Note: every value here is a machine-learned estimate of the named method's result; none was calculated or measured. Some random noise has been added.

In estimated HSE06, the pair binding energy (energy of the isolated neutral defects minus that of the neutral pair) associated with SiGe, ordered as zinc blende (the real alloy is random) containing interstitial Fe and Ni substituting for Si as nearest neighbours is 2.1 eV.
For Ir(111) deposited over 0.38 ML of O on Fe2P-type Pd2Si(0001) (remark: not checked against measurements), the impurity-modified work of separation at the estimated r2SCAN level of theory is 1.5 J/m².
The estimated r2SCAN data give the dopant segregation energy (positive if the dopant prefers the semiconductor interior to every interface site) for substitutional S on the Si site at the boundary between Si(001) and a film of amorphous ErLaO3 (remark: an idealized interface; a learned potential made the glass) as about -1.7 eV.
For bulk 2H-WS2 containing substitutional Al on the W site and the F interstitial as nearest neighbours, estimated HSE06 gives the binding energy (neutral pair relative to its separate neutral parts, positive if bound) as 0.8 eV.
Estimated total neutral-cluster binding energy for a single AlSn2V defect in germanium (estimated HSE06): 1.9 eV.
According to estimated HSE06, the pairwise binding energy for Cu on the Te sublattice with an adsorbed Cr atom as its nearest neighbour in monolayer MoTe2 (remark: all defects neutral) equals 0.49 eV.
For the segregation energy (dopant energy at the best interface site minus that inside the semiconductor) of a single Se atom replacing Si at the junction of ScPd2Ga (relaxed from COD 1523491) and Si(001) (remark: an idealized interface), estimated r2SCAN yields -1.4 eV.
For an adsorbed Mn atom and C occupying one Se site on neighbouring sites in monolayer WSe2, estimated HSE06 gives the defect-pair binding energy (all species neutral, positive for attraction) as 2.4 eV.
According to estimated r2SCAN+rVV10, the relaxed interfacial work of separation for the interface between Sn(100) and antifluorite-type Li2O(111) containing F impurities at 3.4e14 cm⁻² (remark: this method failed a lab check: a work of adhesion's change between two substrates) equals 0.6 J/m2.
The estimated r2SCAN number for the segregation energy (negative when the best interface site is more stable than a site inside the semiconductor) of the amorphous Ba0.8La0.2O1.1/Si(001) interface with an interstitial vanadium atom (remark: an idealized interface; a learned potential made the glass) is about -0.9 eV.
We report the estimated r2SCAN minimum segregation energy (interface minus semiconductor interior, at the most favourable site) for a single Sn atom replacing Si at the Si(111) face beneath a layer of Pd5In3 (remark: an idealized interface) as about -0.5 eV.
Next is a single Cl interstitial and substitutional S on the Si site on neighbouring sites in silicon, where estimated HSE06 puts the defect binding energy (pair and separate parts all uncharged, positive means bound) at 2.1 eV.
The estimated HSE06 prediction for the defect-pair binding energy (all species neutral, positive for attraction) of a pair of adjacent defects in monolayer WSe2 comprising a single C atom replacing W and one Cl atom in place of a host Se atom is 2.5 eV.
For the Co(0001)/Sr-ended orthorhombic perovskite-type SrHfO3(101) interface after the addition of N at a coverage of 0.25 ML (remark: not checked against measurements), we find the estimated r2SCAN work of separation (relaxed, with the impurity staying on whichever surface gives the lower energy) to be 1.07 J/m².
The table lists the estimated HSE06 neutral-pair binding energy for one Na atom in an interstitial position immediately neighbouring an extra Al atom between lattice sites in SiGe (F-43m) as about 0.7 eV.
In this work, the relaxed work of adhesion for TiAl(101) on La2SiO5(-101) (X1 oxyorthosilicate structure) with 9.7e14 atoms/cm² of N where the two meet (remark: this method failed a lab check: a work of adhesion's change between two substrates) at the estimated r2SCAN+rVV10 level is 0.98 J/m².
